Learned estimates of DFT results for possibly hypothetical materials (not first-principles results).

formula	functional	unrelaxed work of adhesion [J/m2]
ML α-In₂Se₃ (octahedral In down) contacted by Al (111)	ML-r2SCAN+rVV10	0.87
ML ZrSe₂ contacted by V (110)	ML-r2SCAN+rVV10	2.50
ML MoS₂ contacted by Mg (0001)	ML-r2SCAN+rVV10	0.64
ML Bi₂Te₃ contacted by TiS₂	ML-r2SCAN+rVV10	0.26